Output of a DFT surrogate for known or invented materials.

compound  space group  theory  result
monoclinic Sr4Ge2Mo2PtRh11  P2/m, monoclinic  ML-r²SCAN  plasma frequency 2.76 eV
cubic Zr2Pd6B  Fm-3m, cubic  ML-r²SCAN  plasma frequency 3.30 eV
tetragonal BaMg2Al9Fe2  P4mm, tetragonal  ML-r²SCAN  plasma frequency 3.12 eV
trigonal ordered Ba0.5Ca0.5Pt  P-3m1, trigonal  ML-r²SCAN  plasma frequency 2.40 eV
hexagonal Al4Sn8MoRu  P-6m2, hexagonal  ML-r²SCAN  plasma frequency 3.45 eV
orthorhombic AgAu4Sb8  Pmm2, orthorhombic  ML-r²SCAN  plasma frequency 4.50 eV
orthorhombic Hf2TiP  Immm, orthorhombic  ML-r²SCAN  plasma frequency 3.37 eV
orthorhombic TaNb6Ni  Amm2, orthorhombic  ML-r²SCAN  plasma frequency 4.91 eV
rhombohedral GaSi6Se8  R-3, rhombohedral  ML-r²SCAN  plasma frequency 1.54 eV
cubic VWNi4  F-43m, cubic  ML-r²SCAN  plasma frequency 3.11 eV
monoclinic Y6Al3Ga2Sn  P2/m, monoclinic  ML-r²SCAN  plasma frequency 3.05 eV
tetragonal KMoAsO  P4/nmm, tetragonal  ML-r²SCAN  plasma frequency 2.81 eV
tetragonal V2RePt  P4/mmm, tetragonal  ML-r²SCAN  plasma frequency 4.58 eV
orthorhombic Ca2Ru3As4  Fmmm, orthorhombic  ML-r²SCAN  plasma frequency 2.39 eV
In2CoGa  P-4m2  ML-r²SCAN  plasma frequency 2.74 eV
trigonal Al4CuPd3  P-3m1, trigonal  ML-r²SCAN  plasma energy in r2SCAN 6.65 eV
tetragonal Li5Ca5SiSb7  P-421m, tetragonal  ML-r²SCAN  plasma energy in r2SCAN 2.32 eV
orthorhombic Cr12FeGa  Pmma, orthorhombic  ML-r²SCAN  plasma frequency 1.81 eV
orthorhombic NbIr2B2  I212121, orthorhombic  ML-r²SCAN  plasma frequency 3.79 eV
rhombohedral Hf3Mg3Fe2SiPd14  R3m, rhombohedral  ML-r²SCAN  plasma frequency 2.64 eV
Mg5Zn5Sn2  C2/m  ML-r²SCAN  plasma frequency 6.07 eV
tetragonal BeTl2GeSb4  I-4, tetragonal  ML-r²SCAN  plasma frequency 0.83 eV
cubic Nb2MoOs  Fm-3m, cubic  ML-r²SCAN  plasma frequency 4.48 eV
monoclinic Ti2AlCu2Zn2  P21/m, monoclinic  ML-r²SCAN  plasma frequency 2.86 eV
PdAu2Bi2  C2/m  ML-r²SCAN  plasma frequency 5.27 eV
orthorhombic K2CuCrS4  Fddd, orthorhombic  ML-r²SCAN+rVV10  plasma frequency 1.00 eV
tetragonal Ag5ZnCa4  P4/mmm, tetragonal  ML-r²SCAN  plasma frequency 5.85 eV
monoclinic Ba2PdSi2  C2/m, monoclinic  ML-r²SCAN  plasma frequency 2.41 eV
tetragonal La3ScIn12  P4/mmm, tetragonal  ML-r²SCAN  plasma frequency 5.08 eV
hexagonal Y2MgAl3  P63/mmc, hexagonal  ML-r²SCAN  plasma frequency 3.32 eV
monoclinic La3Ir2W4  C2/m, monoclinic  ML-r²SCAN  plasma frequency 2.86 eV
monoclinic La2Ni3IrO10  P21/m, monoclinic  ML-r²SCAN+U  plasma frequency 0.87 eV